Estimates from a network trained on simulations (not first-principles results).

Calculations on LiMg₂Ga₂Ag₃F₁₄ (C2, No. 5) with ML-r²SCAN yield a strongest infrared line of 465 cm-1.